Estimates, from a fitted model

# ML-estimated fundamental band gap [eV]; ML-estimated bulk modulus B [GPa]; ML-estimated highest zone-center phonon frequency [cm⁻¹]
KFeOS (P4/nmm, No. 129): 1.5 38 634
Hg8GaMg2KTe12: 0.73 34 269
CoCa3N3: 0.8 80 836
HgIn1.2Ga2.8As4Se: 0.74 64 273
SnAl2O6: 5.1 220 816
Tl0.81In0.8Sn0.19Se2: 1.7 24 233
CuSbSBr2: 1.6 29 306
PbCa2S4: 2.0 47 358
Ga0.3Fe1.7O3: 2.2 210 697
SnO1.1F1.9: 4.3 41 807
KH0.3Cl0.7: 6.1 18 609
BeSi0.75Sn0.25O3: 6.1 140 1207
Bi9Pb7S20: 0.8 44 258
Pb3Ni3In2S12: 0.9 49 368
AlRbS2: 4.6 25 507
Sr5As3: 0.79 40 184